# Output of a DFT surrogate for real and hypothetical materials (not calculations)

Calculations on Cr$_{2}$Te$_{4}$Zn [Fd$\bar{3}$m] with ML-r2SCAN+rVV10 (remark: without LO-TO splitting) yield a highest phonon wavenumber at q = 0 (without LO–TO splitting) of 255 cm-1.
Calculations on the junction between Ba$_{0.5}$Sr$_{0.5}$Hf$_{0.25}$Sn$_{0.75}$O$_{3}$ and PbSnO$_{3}$, pseudomorphic on KTaO$_{3}$(001) with an ML model of a dielectric-dependent hybrid with spin–orbit coupling (remark: this method failed a lab check) yield a conduction band discontinuity ΔE$_{c}$ (positive if higher in PbSnO$_{3}$) of -1.00 eV.
Calculations on the junction between SiGe (Ge fraction 0.8125) and SiGe (Ge fraction 0.5), pseudomorphic on Si$_{0.625}$Ge$_{0.375}$(110) with ML-HSE06 with spin–orbit coupling (remark: this method failed a lab check) yield a valence band discontinuity ΔE$_{v}$ (positive if higher in Si$_{0.1875}$Ge$_{0.8125}$) of 0.34 eV.
With ML-hybrid DFT (HSE06), we obtain for O on As's site in Be2GeSiAs4 [I-4] (remark: further charges may be stable) a (0/+) donor level above the valence band of 0.22 eV.
With ML-r2SCAN+D3, we obtain for amorphous As52Si4Se44 (remark: a learned potential made the glass) a formation energy of -0.02 eV per atom.
With ML-DFT (r2SCAN), we obtain for Ba$_{2}$Cd$_{3}$NiO$_{8}$Sr$_{2}$ [P4/mmm] a modulus of elasticity in shear of 45.0 GPa.
With ML-hybrid DFT (HSE06), we obtain for a Ni vacancy ($\mathrm{V_{Ni}}$) in Ni$_{2}$S$_{4}$Sr [P2$_{1}$/m] (remark: further charges may be stable) a (-/0) acceptor level above the valence band of 0.84 eV.
With ML-DFT (r2SCAN), we obtain for TiB2O5 [C2/c] (at 300 K) a phonon thermal conductivity of the isotopically pure crystal of 6.9 W/m-K.
With ML-DFT (PBEsol), we obtain for C$_{4}$N$_{6}$NbSc$_{2}$Y$_{13}$ [Pmm2] a ΔE$_{f}$ of -1.01 eV per atom.
With ML-DFT (r2SCAN), we obtain for amorphous Hf65Ga28Ta7 oxide (remark: a learned potential made the glass) a low-frequency dielectric constant of 17.1.
Calculations on ZnGa8NiSe14 [C2/c] with ML-hybrid DFT (HSE06) yield a high-frequency relative permittivity of 6.52.
Calculations on Ni$_{6}$P$_{6}$ScV$_{3}$ [Pm] with ML-DFT (r2SCAN) yield a ΔE$_{f}$ of -0.82 eV per atom.
Calculations on C$_{11}$Nb$_{4}$Ta$_{9}$ [P$\bar{3}$m1] with ML-DFT (r2SCAN) yield a modulus of elasticity in shear of 198 GPa.
Calculations on CdNa$_{2}$O$_{12}$P$_{4}$ [Pnma] with ML-DFT (r2SCAN) yield a ΔE$_{f}$ of -2.31 eV per atom.
Calculations on orthorhombic CaSnO$_{3}$ (010)/orthorhombic MoO$_{3}$ (100) with ML-r2SCAN+rVV10 with HSE06 band edges yield a valence band discontinuity ΔE$_{v}$ (positive if higher in CaSnO$_{3}$) of 1.81 eV.
Calculations on SSeSn$_{2}$ [Pmc2$_{1}$] with ML-r2SCAN, averaged at 300 K, over all directions yield a direction-averaged hole mass of 0.47 m0.
Calculations on an iridium monoxide(210) slab [Pm$\bar{3}$m] with ML-DFT (r2SCAN) yield an E$_{surf}$ of 1.11 J/m².
With ML-DFT (r2SCAN), we obtain for amorphous Al–P–Te (43 at.% Al, 25 at.% P and 32 at.% Te) (remark: a learned potential made the glass) a low-frequency dielectric constant of 14.3.
Calculations on Mo–Zn glass (79 at.% Mo and 21 at.% Zn) with ML-DFT (r2SCAN) (remark: a learned potential made the glass; the modulus is about 15% above a fully relaxed glass's) yield a Young's modulus E of 157 GPa.
With ML-r2SCAN+rVV10, we obtain for amorphous Ge–Sb–Te (32 at.% Ge, 23 at.% Sb and 45 at.% Te) (remark: a learned potential made the glass) a Young's modulus E of 27.9 GPa.
With ML-r2SCAN with hybrid band edges, we obtain for amorphous Hf2Ga2O7 on GaN (remark: a learned potential made the glass; this method failed a lab check) an electron tunneling barrier of 1.36 eV.
Calculations on the junction between BaHf$_{0.75}$Ti$_{0.25}$O$_{3}$ and Ba$_{0.5}$Pb$_{0.5}$Hf$_{0.25}$Ti$_{0.75}$O$_{3}$, pseudomorphic on SrTiO$_{3}$(001) with an ML model of a dielectric-dependent hybrid with spin–orbit coupling (remark: this method failed a lab check) yield a valence band discontinuity ΔE$_{v}$ (positive if higher in BaHf$_{0.75}$Ti$_{0.25}$O$_{3}$) of -1.01 eV.
With ML-r2SCAN+rVV10, we obtain for amorphous Nb95Ta5 oxide (remark: a learned potential made the glass) a formation energy of -2.85 eV per atom.
Calculations on amorphous As–Te–S (25 at.% As, 65 at.% Te and 10 at.% S) with ML-r2SCAN with HSE06's shift (remark: a learned potential made the glass; this method failed a lab check) yield an estimated optical band gap (Tauc) of 0.66 eV.
With ML-DFT (r2SCAN), we obtain for amorphous SrSiON (29.2 at.% Sr, 15.1 at.% Si, 48.5 at.% O and 7.2 at.% N) (remark: a learned potential made the glass) a formation energy of -2.87 eV per atom.
With ML-DFT (r2SCAN), we obtain for Ag$_{2}$NiPd$_{6}$ [Fmmm] an estimated bandgap of 0.00 eV.
With ML-DFT (r2SCAN), we obtain for MgBr2·2H2O [C2/m] an ion-clamped dielectric constant (r²SCAN) of 2.74.
With ML-DFT (r2SCAN), we obtain for a BiInO$_{6}$Te(10$\bar{1}$2) slab [P$\bar{3}$1c] an E$_{surf}$ of 0.82 J/m².
With ML-r2SCAN with HSE06 band edges, we obtain for a N interstitial defect ($\mathrm{N_{i}}$) in AlGaP$_{2}$ [R3m] (under the most favorable growth conditions for the defect) (remark: further charges may be stable) a formation energy with the Fermi level at midgap of 3.38 eV.
Calculations on GaAs/Hg0.4375Zn0.5625S0.4375Se0.4375Te0.125 on InP(001) with ML-HSE06 with spin–orbit coupling (remark: this method failed a lab check) yield a conduction band discontinuity ΔE$_{c}$ (positive if higher in Hg$_{0.4375}$Zn$_{0.5625}$S$_{0.4375}$Se$_{0.4375}$Te$_{0.125}$) of -0.35 eV.
Calculations on amorphous Si–Se–S (20 at.% Si, 67 at.% Se and 13 at.% S) with ML-r2SCAN+rVV10 (remark: a learned potential made the glass) yield a formation energy of -0.24 eV per atom.
Calculations on AsBeCs$_{2}$P$_{3}$ [P2$_{1}$3] with ML-hybrid DFT (HSE06) yield an estimated bandgap of 2.36 eV.